Neural-network predictions for known or invented materials (not first-principles results):

ML-HSE06 run on Ba2GeS4 in P21/m, no. 11 finished: reflectance below the gap = 0.130
ML-HSE06 run on CoCu3Fe4O12 in Im-3 finished: reflectance below the gap = 0.246
ML-r2SCAN and r2SCAN+rVV10 run on TlAgHfS3 (thallium silver hafnium sulfide) in P21/m, no. 11 finished: reflectance below the gap = 0.224
ML-r²SCAN run on YSiO2N in C2/c, no. 15 finished: reflectance below the gap = 0.098
ML-r2SCAN+U and HSE06 run on LiCrV2O7 (lithium chromium vanadium oxide) in P2/c, no. 13 finished: reflectance below the gap = 0.137
ML-r²SCAN run on Sc6MgGe2S14 in I-4 finished: reflectance below the gap = 0.207
ML-HSE06 run on SrMo2O5(PoO3)2 in P-1, no. 2 finished: reflectance below the gap = 0.123
ML-r2SCAN and HSE06 run on Cs2LaGdO4 (cesium lanthanum gadolinium oxide) in P-3m1, no. 164 finished: reflectance below the gap = 0.101